Neural-network predictions for known or invented materials (not calculations):

| Compound | Symmetry | Case | Method | Remark | Result |
|---|---|---|---|---|---|
| Pb2CdS3 | P-3m1 | (0001) surface | ML-DFT-r2SCAN | - | VBM depth below vacuum 4.85 eV |
| GaCl3 | Cmcm | - | ML-DFT-HSE06 | - | predicted band gap E_g 4.64 eV |
| junction between Ga0.5Ge0.375S0.125 and Si1−xGex (x = 0.46875), pseudomorphic on Ge(110) | - | - | ML-HSE06 + spin-orbit coupling | this method failed a lab check | conduction-band edge of Si0.53125Ge0.46875 above that of Ga0.5Ge0.375S0.125 -0.17 eV |
| ScRuCuGa | F-43m | - | ML-DFT-r2SCAN | - | heat of formation -0.43 eV atom⁻¹ |
| HgCd2S3 | Cc | Pd on Cd's site | ML-r2SCAN+rVV10 with HSE06 band edges | further charges may be stable | (1+/0) CTL above the VBM 0.57 eV |
| YFeSc2O6 | Pna21 | - | ML-r2SCAN+U | - | effective mass of holes 8.6 m_e |
| Fm-3m Al(100) on Fm-3m Rb2TeCl6(110) | - | - | ML-r2SCAN+rVV10 | this method failed a lab check | ideal work of separation 0.46 J/m2 |
| HfAl3 on c-BN(001) | - | - | ML-r2SCAN with HSE06 band edges | this method failed a lab check | E_c − E_F at the interface 2.84 eV |
| Al0.5625Ga0.4375P/InP on GaAs(001) | - | - | ML-HSE06 + spin-orbit coupling | this method failed a lab check | valence-band edge of Al0.5625Ga0.4375P above that of InP -0.32 eV |
| Sr2SnGeS4 | Cm | - | ML-r2SCAN and r2SCAN+rVV10 | - | optical dielectric constant 7.36 |
| crystalline Nb3HfC4–a-Al2O3 interface | - | - | ML-DFT-r2SCAN | a learned potential made the glass; this method failed a lab check | EWF 3.99 eV |
| Pm-3m YPt3(110) on P-4m2 InGaAs2(112) [zincblende (110)] | - | - | ML-r2SCAN+rVV10 with HSE06 band edges | this method failed a lab check | E_c − E_F at the interface 0.15 eV |